Surrogate-model predictions for materials that may not exist:

R3m MoS2(0001) on Fm-3m CdO(100), fit 2; ML-r²SCAN+rVV10 (remark: this method failed a lab check); W_sep: 0.5 J m-2
Li–B–Al–O–N glass (40.8 at.% Li, 10.2 at.% B, 9 at.% Al, 21.6 at.% O and 18.4 at.% N); ML-DFT-r2SCAN (remark: a learned potential made the glass); static dielectric constant: 8
Sr0.5Pb0.5HfO3/PbTiO3 heterostructure on BaSn0.5Ge0.5O3(001); an ML model of a dielectric-dependent hybrid+SOC (remark: this method failed a lab check); VBO (Sr0.5Pb0.5HfO3 − PbTiO3): -0.2 eV
bilayer Al2Te3; ML-r²SCAN+rVV10 (remark: this method failed a lab check); work of separation W_sep: 0.22 J m-2
CsNaO12Si4Ta2 in R-3m, No. 166; ML-r²SCAN+U; shear modulus: 45 GPa
Pr in P6/mmm, dilute Cu solute; ML-DFT-r2SCAN; solution enthalpy referenced to the pure solute element: 0.5 eV
CN9STi9Zr4 in P-6m2, No. 187; ML-DFT-r2SCAN; formation energy: -1.7 eV atom⁻¹
KSc13 in Fm-3c, No. 226; ML-DFT-r2SCAN; estimated band gap: 0.0 eV
GdScO3 (110) (Pnma) with a TlAsS2 (001) (P21/c) overlayer; ML-r²SCAN+rVV10 with HSE06 band edges (remark: 4f levels left out); VBO (TlAsS2 − GdScO3): 1.6 eV
Si22.9Ta5.6La4.6O66.8 glass; ML-DFT-HSE06 (remark: a learned potential made the glass); estimated energy gap including band tails: 5.4 eV
GaPSi in P3m1, No. 156; ML-r²SCAN+rVV10; isotopically pure average lattice thermal conductivity at 300 K (r2SCAN, BTE): 71 W/mK
HgS2W in P-6m2, No. 187, Va_S center, at the defect's most favorable μ limit; ML-r²SCAN+rVV10 with HSE06 band edges (remark: further charges may be stable); ΔHf (EF = E_VBM + Eg/2): 2.1 eV
Im-3m Nb(110) on Pnma LaLuO3(100); ML-r²SCAN+rVV10 with HSE06 band edges (remark: this method failed a lab check); Schottky barrier to the conduction band: 2.1 eV
crystalline BaZnN2 on top of ZrO2, with 7 O/nm² at the interface; ML-DFT-r2SCAN (remark: a learned potential made the glass; this method failed a lab check); effective gate work function φm,eff: 4.3 eV
two-layer HfGeS4; ML-r²SCAN+rVV10 (remark: this method failed a lab check); work of separation W_sep: 0.28 J m-2
Ag4Br9Cl3Mg4 in P4/mbm, No. 127; ML-DFT-r2SCAN; average electron effective mass: 0.3 m₀
ML α-In2Se3 (tetrahedral In down) supported on Pb (100); ML-r²SCAN+rVV10; rigid work of separation: 0.3 J m-2
NaYb(CO3)2 in Pmc21; ML-DFT-r2SCAN; average electron effective mass: 27 m₀
C5H6AgN3O3 in P21/c; ML-DFT-HSE06; estimated band gap: 3.8 eV
BaAg4Al6 in P-6m2; ML-DFT-r2SCAN; formation energy: -0.1 eV atom⁻¹
NaScTe3Zn in Cmcm, No. 63, (011) surface plane; ML-DFT-r2SCAN; surface energy σ: 0.3 J m-2
N-doped Mo at 600 K; ML-DFT-r2SCAN; free energy of grain boundary segregation: -2.1 eV
AgAuPd in C2/m, No. 12; ML-DFT-r2SCAN; resistivity ρ at 300 K: 3.7 μΩ-cm
Co2Pt7Sc9Si2 in P4/mbm, No. 127; ML-DFT-r2SCAN; Drude plasma frequency: 3.0 eV